Estimates from a network trained on simulations for possibly hypothetical materials (not first-principles results):

Calculations on the orthorhombic Ga(001)/trigonal Pr2O2S(01-11) interface with ML-r2SCAN+rVV10 with HSE06 band edges (remark: this method failed a lab check; 4f levels left out) yield an n-type SBH of 1.21 eV.

Calculations on the hexagonal V2AlC(0001)/orthorhombic GeF2(101) interface with ML-r2SCAN+rVV10 with HSE06 band edges (remark: this method failed a lab check) yield an n-type SBH of 2.38 eV.

Calculations on P4132 Ta3Al2C(110) on Pnnm CaCl2(110) with ML-r2SCAN+rVV10 with HSE06 band edges (remark: this method failed a lab check) yield an n-type SBH of 2.42 eV.

With ML-r2SCAN+rVV10 with HSE06 band edges, we obtain for the cubic V(110)/orthorhombic Zn2SnO4(001) [spinel (100)] interface (remark: this method failed a lab check) an n-type SBH of -0.17 eV.